BaSb2 (space group C2/m)
functional: ML-DFT-r2SCAN
ε″ (interband, 2 eV): 13.9

tetragonal CaIrGeP (space group P4/nmm)
functional: ML-DFT-r2SCAN
absorption cross section per unit volume of a small sphere in water from 400 to 700 nm: 17.3 μm²/μm³

Pd8Ag (space group I4/mmm)
functional: ML-DFT-r2SCAN
elastic modulus c44: 78.5 GPa

Ga4Pd (space group Imma)
functional: ML-DFT-r2SCAN
ε″ (interband, 1.25 eV): 52.7

Ba8Sb4H2O (space group I4/mmm), (001) surface, from the bulk band edges
functional: ML-DFT-HSE06
EA: 2.40 eV

HfCu2 (space group I41/amd)
functional: ML-DFT-r2SCAN
ε″ (interband, 2 eV): 22.0

rhombohedral Pb3GeBr8 (space group R-3m)
functional: ML-r2SCAN+rVV10
cohesive energy per atom: 2.94 eV atom⁻¹

orthorhombic La2CaSe3F2 (space group Cccm)
functional: ML-r2SCAN+U shifted to the HSE06 gap
long-wavelength index of refraction: 2.37

monoclinic YTiO2N (space group C2/c)
functional: ML-DFT-r2SCAN
elastic modulus c44: 85.7 GPa

tetragonal Cs5RhO2Se (space group P4/mmm)
functional: ML-r2SCAN+rVV10
energy of the next conduction band above the lowest one: 0.25 eV

cubic MgSrSn (space group F-43m)
functional: ML-DFT-r2SCAN
phonon contribution to the Helmholtz free energy (T = 600 K): -202 meV per atom

orthorhombic NaTaO2(CO3) (space group Pmn21)
functional: ML-r2SCAN and HSE06
maximum k_t²: 2.72 %

tetragonal Ba4Bi2O (space group I4mm)
functional: ML-r2SCAN+rVV10
electron eff. mass (ab plane): 0.164 m_e

orthorhombic KCa4(BO3)3 (space group Ama2), substitutional strontium on the potassium site (Sr_K), defect formation energy minimized over growth conditions
functional: ML-r2SCAN with HSE06 band edges
remark: further charges may be stable
defect formation energy of the +1 charge state for EF at the valence band edge: -3.62 eV

hexagonal Sc6V5In7Ag4 (space group P-62m)
functional: ML-DFT-r2SCAN
intensity reflection coefficient at 650 nm: 54.0 %

trigonal ScZrSbO6 (space group P-31c), for T = 300 K
functional: ML-r2SCAN+U
90% thermal conductivity accumulation frequency: 206 cm⁻¹